Estimates, from a fitted model

For each compound: ML-estimated bulk modulus [GPa]; ML-estimated melting point [K]; ML-estimated Youngs modulus [GPa]; ML-estimated characteristic Debye temperature [kelvin]
Ho2Ge4As6C: 62 1141 93 280
La2Y3B3SO11: 120 1845 132 441
TlPd2S2: 54 1005 44.2 174
CsLaMgWO6: 110 1759 148 368
ZrCr2O6: 200 1967 249 619
Zn2CuO4: 140 1307 121 421
Nd6IS4N3: 68 1854 86 255
LiRePb6O11: 37 1010 44.4 184